Estimates, from a fitted model

compound | ML-estimated fundamental gap [eV]
Ho2Mg2SrAs4 1.03
TlCl₀.₈₅I₀.₁₅ 3.01
Bi1 Fe1 S9 Se3 1.23
Si₀.₉₉Ge₀.₀₁O₂ 8.63
Fe2 Mg1 Se4 0.51
Ba3 La1 Sc1 Se6 1.94
Mo1 O7 W1 Zn2 2.51
Cs4 Ge1 Se4 2.48